Estimated by a model fitted to DFT

R-3m RbLuSe2(10-11) on R-3m TlBiS2(01-12) was studied in ML-estimated r²SCAN+rVV10, where its W_sep equals 0.45 J/m2.

Within ML-estimated r²SCAN+rVV10, Pm-3m ZrRu(110) on P6/mmm MgB2(10-10) is found to have a W_sep of 4.57 J/m2.

HgCdTe₂(100) [zincblende (110)] grown on NdPO₄(001) was studied in ML-estimated r²SCAN+rVV10, where its W_sep equals 0.42 J/m2.

Within ML-estimated r²SCAN+rVV10, Ta₂Si(112) grown on hexagonal C(0001) is found to have a W_sep of 1.4 J/m2.

Pt₃Si(110) grown on Pt(111) was studied in ML-estimated r²SCAN+rVV10, where its W_sep equals 3.83 J/m2.

Within ML-estimated r²SCAN+rVV10, ZrGe₂(010) grown on Pd₇Se₄(100) is found to have a W_sep of 2.87 J/m2.

Pnna BiTaO4(010) on C2/c SnNb2O6(001) was studied in ML-estimated r²SCAN+rVV10, where its W_sep equals 0.61 J/m2.

LaH₂(111) grown on W₂C(101) was studied in ML-estimated r²SCAN+rVV10, where its W_sep equals 2.81 J/m2.

Within ML-estimated r²SCAN+rVV10, Zn₂PN₃(100) grown on AlInN₂(010) [wurtzite (10-10)] is found to have a W_sep of 1.64 J/m2.

SrPd₅(10-10) grown on AgScO₂(0001) was studied in ML-estimated r²SCAN+rVV10 (remark: this method failed a lab check: work of separation), where its W_sep equals 2.24 J/m2.

Within ML-estimated r²SCAN+rVV10, BiTi₈O₇(010) grown on Zr₃O(10-11) is found to have a W_sep of 2.05 J/m2.

Ti₂O₃(0001) grown on CuInS₂(101) was studied in ML-estimated r²SCAN+rVV10 (remark: this method failed a lab check: work of separation), where its W_sep equals 1.8 J/m2.

Within ML-estimated r²SCAN+rVV10, AuSn(10-11) grown on CsH(100) (remark: this method failed a lab check: work of separation) is found to have a W_sep of 0.87 J/m2.

Zr₃AlN(001) grown on CdP₂(110) was studied in ML-estimated r²SCAN+rVV10 (remark: this method failed a lab check: work of separation), where its W_sep equals 2.12 J/m2.

Within ML-estimated r²SCAN+rVV10, Cu₂MgSiS₄(010) grown on hexagonal ZnS(10-10) is found to have a W_sep of 0.56 J/m2.

Within ML-estimated r²SCAN+rVV10, Pnnm Pd2B(101) on P-3m1 CaZn2P2(10-11) (remark: this method failed a lab check: work of separation) is found to have a W_sep of 1.53 J/m2.

Within ML-estimated r²SCAN+rVV10, LaCd(110) grown on Ag(111) is found to have a W_sep of 1.96 J/m2.

Within ML-estimated r²SCAN+rVV10, Ir(111) grown on Ag₂O(110) (remark: this method failed a lab check: work of separation) is found to have a W_sep of 2.4 J/m2.

Within ML-estimated r²SCAN+rVV10, Mo₂N(001) grown on Mg₃NF₃(100) (remark: this method failed a lab check: work of separation) is found to have a W_sep of 2.36 J/m2.

Within ML-estimated r²SCAN+rVV10, ScSe(100) grown on AgScSe₂(10-12) (remark: this method failed a lab check: work of separation) is found to have a W_sep of 0.86 J/m2.

Within ML-estimated r²SCAN+rVV10, Sr₂Nb₅O₉(001) grown on LaOCl(001) (remark: this method failed a lab check: work of separation) is found to have a W_sep of 0.92 J/m2.

YGa₂(0001) grown on NbAs(001) was studied in ML-estimated r²SCAN+rVV10, where its W_sep equals 3.44 J/m2.

Within ML-estimated r²SCAN+rVV10, ScAlN₂(110) [wurtzite (10-10)] grown on LaOCl(001) is found to have a W_sep of 0.49 J/m2.

Ac(111) grown on Si(111) was studied in ML-estimated r²SCAN+rVV10 (remark: this method failed a lab check: work of separation), where its W_sep equals 3.09 J/m2.